These calculated values have been blurred a little, so none is exact

[approximate HSE06] Hf0.5Zr0.5O2 in hafnia's polar orthorhombic form, with Hf and Zr in alternate (001) planes, La on Hf's site next to Si on Hf's site (remark: some electrons of La_Hf–Si_Hf(-3) may be the host's own; some electrons of Si_Hf(-2) may be the host's own): binding energy (positive if they attract) (La_Hf(-1) + Si_Hf(-2) → La_Hf–Si_Hf(-3)) = 0.37 eV
[approximate HSE06] polar orthorhombic HfO2, Al_Hf-N_O complex: binding energy (positive if they attract) (Al_Hf(-1) + N_O(0) → Al_Hf–N_O(-1)) = 0.4 eV
[approximate HSE06] 4H-SiC, complex of P on the Si site and an extra, interstitial H atom: binding energy (positive if they attract) (P_Si(+1) + H_i(+1) → P_Si–H_i(+2)) = -0.39 eV
[approximate HSE06] 2H-AlN, Ge_Al-Ti_Al complex: binding energy associated with Ge_Al(-1) + Ti_Al(-1) → Ge_Al–Ti_Al(-2) = 0.05 eV